Q: What does ML-HSE give for cubic antiperovskite Rb3OBr?
A: The estimated energy gap is 1.69 eV.

Task: estimate the ML-r2SCAN+rVV10 result for C10H16B2N2O2 (C2/c).
Answer: mh 5.8 mₑ